# Predictions of a model fitted to DFT for materials that may not exist (not calculations)

We ran ML-HSE06 with spin–orbit coupling on an indium arsenide/In<sub>0.25</sub>Ga<sub>0.75</sub>As<sub>0.9375</sub>P<sub>0.0625</sub> heterostructure, strained to InAs<sub>0.875</sub>P<sub>0.125</sub> (110) (remark: this method failed a lab check) and found that its conduction-band edge of In<sub>0.25</sub>Ga<sub>0.75</sub>As<sub>0.9375</sub>P<sub>0.0625</sub> above that of InAs is -0.09 eV.
We ran ML-DFT-HSE06 on NbAgRb<sub>2</sub>S<sub>4</sub>(010) (space group Fddd) (from the bulk band edges) and found that its ionization potential is 6.08 eV.